Compound  Symmetry  Case  Method  Adsorption energy of H by BEEF-vdW [eV]
CuMnFeS4  P4_122  (100) slab  ML-BEEF-vdW, on RPBE's structures  -0.23